Machine-learning estimates, not calculations

With estimated r2SCAN+rVV10, we obtain for hexagonal Ru(0001) on a trigonal BaMg2Bi2(10-11) substrate (remark: this method failed a lab check: work of separation) a work of separation W_sep of 1.91 J m-2.